1L zirconium nitride chloride on a zirconium silicon selenide electrode / ML-r²SCAN+rVV10 with HSE06 band edges (remark: this method failed a lab check) / electron injection barrier: 0.37 eV